Approximate values: calculated results with some random noise added.

Applied to Cl on C's site next to N on C's site in 4H-SiC (P63mc) (remark: Cl_C–N_C(+4) may not be converged), approximate r2SCAN meta-GGA gives the E(d = 4.35 Å) − E(nearest pair) for q = +4 (lowest found) as about -0.48 eV.
For a system consisting of a Mo–Cl defect pair (MoW–ClSe) in 2H-tungsten(IV) selenide, the approximate r2SCAN meta-GGA E(d = 4.81 Å) − E(nearest pair) for q = +1 (lowest found) is about 0.19 eV.
The approximate r2SCAN meta-GGA functional places the E(d = 4.52 Å) − E(nearest pair) for q = +1 (lowest found) for a Si–N defect pair (SiGa–NP) in GaP (gallium monophosphide) at about -0.15 eV.
If you need the E(d = 4.47 Å) − E(nearest pair) for q = -1 (lowest found) for a Ta–C defect pair (TaZr–CO) in monoclinic zirconium(IV) oxide, approximate r2SCAN meta-GGA gives 0.5 eV.
The approximate r2SCAN meta-GGA value of the E(d = 4.5 Å) − E(nearest pair) for q = -1 (lowest found) for a Zn–In defect pair (ZnGa–InGa) in GaN (gallium mononitride) is -0.11 eV.
The E(d = 3.38 Å) − E(nearest pair) for q = 0 (lowest found) that approximate r2SCAN meta-GGA assigns to Al on Si's site next to O on N's site in β-Si3N4 (P63/m) is 0.60 eV.
The E(d = 4.3 Å) − E(nearest pair) for q = -1 (lowest found) that approximate r2SCAN meta-GGA assigns to C on O's site next to F on O's site in monoclinic ZrO2 (P21/c) is -0.13 eV.
Within the approximate r2SCAN meta-GGA approximation, the E(d = 4.51 Å) − E(nearest pair) for q = +2 (lowest found) for a Sn–Si defect pair (SnGa–SiGa) in monoclinic InGaZnO4 (indium gallium zinc oxide) (P2/m, No. 10, an ordered alloy) takes the value 0.02 eV.
If you need the E(d = 3.85 Å) − E(nearest pair) for q = +3 (lowest found) for a Te–Sb defect pair (TeSi–SbSi) in Si (elemental silicon), approximate r2SCAN meta-GGA gives about -0.5 eV.
In approximate r2SCAN meta-GGA, the E(d = 4.43 Å) − E(nearest pair) for q = -3 (lowest found) associated with a La–C defect pair (LaHf–CO) in monoclinic HfZrO4 (hafnium zirconate) (Pc, No. 7, an ordered alloy) is -0.22 eV.
Based on approximate r2SCAN meta-GGA, the E(d = 3.85 Å) − E(nearest pair) for q = 0 (lowest found) for a La–La defect pair (LaAl–LaAl) in alpha-aluminum(III) oxide (R-3c, No. 167) is estimated at 1.24 eV.
If approximate r2SCAN meta-GGA is used for a vacancy–vacancy defect pair (VGe–VGe) in Ge (germanium) (remark: v_Ge–v_Ge(0) may not be converged), the resulting E(d = 5.68 Å) − E(nearest pair) for q = 0 (lowest found) is 1.69 eV.
Property: E(d = 3.79 Å) − E(nearest pair) for q = +2 (lowest found); system: a F–F defect pair (FO–FO) in alpha-aluminum(III) oxide (R-3c, No. 167); approximate r2SCAN meta-GGA value: 0.11 eV.
In the case of C on O's site next to Ta on Hf's site in HfZrO4 (Pc, an ordered alloy), the E(d = 4.2 Å) − E(nearest pair) for q = -1 (lowest found) from approximate r2SCAN meta-GGA is 0.95 eV.
Next is F on O's site next to Hf on In's site in bixbyite In2O3 (Ia-3), where approximate r2SCAN meta-GGA puts the E(d = 4.98 Å) − E(nearest pair) for q = +2 (lowest found) at about -0.24 eV.
In the case of a Hf–F defect pair (HfAl–FO) in theta-aluminum(III) oxide (C2/m, No. 12), the E(d = 4.2 Å) − E(nearest pair) for q = +2 (lowest found) from approximate r2SCAN meta-GGA is about -0.41 eV.
For a Sn–Sn defect pair (SnC–SnC) in cubic diamond (carbon) (remark: Sn_C–Sn_C(0) may not be converged), approximate r2SCAN meta-GGA gives the E(d = 3.56 Å) − E(nearest pair) for q = 0 (lowest found) as -4.81 eV.
